# Machine-learning estimates for real and hypothetical materials (not simulated directly)

crystal & method & remark & effective work function [eV] \\
\hline
CaNi/amorphous ZrO2 interface & ML-r2SCAN meta-GGA & a learned potential made the glass; this method failed a lab check & 3.57 \\